* Hf3Te4Se2 (P3m1, #156): ML-r²SCAN+rVV10 least unscreened plasma energy over polarisations 0.22 eV
* La2RhAu3Ga4 (P-4m2): ML-r²SCAN least unscreened plasma energy over polarisations 2.39 eV
* Ba3Pt2Ag4 (C2/m, #12): ML-r²SCAN least unscreened plasma energy over polarisations 2.58 eV
* Ca3Sm7Ga14Ni (P63/mmc, #194): ML-r²SCAN least unscreened plasma energy over polarisations 1.94 eV
* Ca3TiIr8 (R-3m, #166): ML-r²SCAN least unscreened plasma energy over polarisations 2.50 eV
* PtGaAs (P4/nmm, #129): ML-r²SCAN least unscreened plasma energy over polarisations 4.34 eV
* TaV3Co8 (Cmmm): ML-r²SCAN least unscreened plasma energy over polarisations 2.43 eV
* As3Si4 (Immm, #71): ML-r²SCAN least unscreened plasma energy over polarisations 3.35 eV
* Al5As (Cmmm, #65): ML-r²SCAN least unscreened plasma energy over polarisations 8.46 eV
* BaCaPtZn (R3m, #160): ML-r²SCAN+rVV10 least unscreened plasma energy over polarisations 2.70 eV
* Y3Cu2Ge2 (Immm, #71): ML-r²SCAN least unscreened plasma energy over polarisations 1.97 eV
* Hf5Ti (P-62m, #189): ML-r²SCAN least unscreened plasma energy over polarisations 3.36 eV
* La3TeS3 (R-3, #148): ML-r²SCAN+rVV10 least unscreened plasma energy over polarisations 1.28 eV
* LaHf3N4 (P63/mmc, #194): ML-r²SCAN least unscreened plasma energy over polarisations 4.76 eV
* Sr2Rh4AgAs3 (P-4m2): ML-r²SCAN least unscreened plasma energy over polarisations 2.93 eV
* ScNiIr (Pnma): ML-r²SCAN least unscreened plasma energy over polarisations 2.54 eV
* Ba4CaMg3Ag3Pd2 (P-42m): ML-r²SCAN least unscreened plasma energy over polarisations 2.35 eV
* LaPa4Te5 (Immm): ML-r²SCAN+rVV10 least unscreened plasma energy over polarisations 2.12 eV
* Ba2CuSbP (Pm): ML-r²SCAN+rVV10 least unscreened plasma energy over polarisations 0.57 eV
* La3Mn3Cu15Ag4 (P-4m2): ML-r²SCAN least unscreened plasma energy over polarisations 2.53 eV
* La12Ag2Pd3Au4 (Pmmm, #47): ML-r²SCAN least unscreened plasma energy over polarisations 1.79 eV
* TaNi2Pt8 (C2/m, #12): ML-r²SCAN least unscreened plasma energy over polarisations 2.82 eV
* CePd2Ga (Pnma, #62): ML-r²SCAN least unscreened plasma energy over polarisations 2.10 eV
* In4Ir7Rh7WO33 (Pmm2, #25): ML-r²SCAN least unscreened plasma energy over polarisations 0.48 eV